Surrogate-model predictions

{"compound": "P6/mmm LaCu2(10-11) on I4/mmm In(101)", "method": "ML-r²SCAN+rVV10", "work of separation [J/m²]": 1.9}